Surrogate-model predictions

Crystal & System & Theory & Result \\
\hline
wurtzite AlN & Fe on the Al site paired with interstitial Li & ML-predicted HSE06 & binding energy of the pair in charge state 0 1.08 eV \\
orthorhombic Si2N2O & O substituting for N and an extra Fe atom between lattice sites side by side & ML-predicted HSE06 & binding energy of the -2 complex 2.02 eV \\
silicon & Ag substituting for Si paired with Al in place of one Si atom & ML-predicted HSE06 & association energy for Ag_Si(+1) + Al_Si(-1) + h⁺ → Ag_Si–Al_Si(+1) 1.32 eV \\
4H-SiC & first-neighbour pair formed by an extra Li atom between lattice sites and an interstitial C atom & ML-HSE06 & binding energy for E_F pinned at the conduction band's bottom 2.62 eV \\